# ML estimates for materials that may not exist (not simulated directly)

## monoclinic LaTaCuSi (C2/m), (Cu_Si + Si_Cu) defect complex, charge: 0
ML-DFT-r2SCAN results
site-exchange energy for two neighboring atoms: 0.61 eV

## ZnGeP2 (I-42d), Ge and Zn on each other's sites, charge: 0
ML-r²SCAN+rVV10 results
site-exchange energy for two neighboring atoms: 1.05 eV